# Predictions of a model fitted to DFT

crystal	space group	method	electron-phonon resistivity at 300 K [μΩ·cm]
monoclinic Rh₂PdFe₂Al₂Hf₄	P2₁/m, monoclinic	ML-PBEsol with spin–orbit coupling	78
cubic Pt₃Ti	Pm3̄m, cubic	ML-PBEsol	16
tetragonal Ni₆Co₃Cd₃Nb₅HfC₈	P4mm, tetragonal	ML-r2SCAN	40
tetragonal CoFeMn₆	P4/mmm, tetragonal	ML-r2SCAN	30
A15 SnTa₃	-	ML-r2SCAN	147
rhombohedral Ti₃MnSe₆	R3̄, rhombohedral	ML-r2SCAN	125
ScSbZnGa3Al10	P4mm	ML-r2SCAN	11
trigonal SrBa₃Ge₈	P3m1, trigonal	ML-PBEsol with spin–orbit coupling	101
Ba2PPt2	Immm	ML-PBEsol with spin–orbit coupling	61
orthorhombic Pd₃SnNi₈Ca₈	Immm, orthorhombic	ML-PBEsol	25
tetragonal IrRu₂Hf₂Ca	I4/m, tetragonal	ML-r2SCAN	9
orthorhombic Zr₂Ge₃Si	Pmma, orthorhombic	ML-PBEsol	21
tetragonal Rh₆ZrHf	P4/mmm, tetragonal	ML-r2SCAN	12
hexagonal Co₁₃Pr₃B₂	P6/mmm, hexagonal	ML-r2SCAN	57
LaGa6	P4/nbm	ML-r2SCAN	27
V3Se2	R32	ML-r2SCAN	86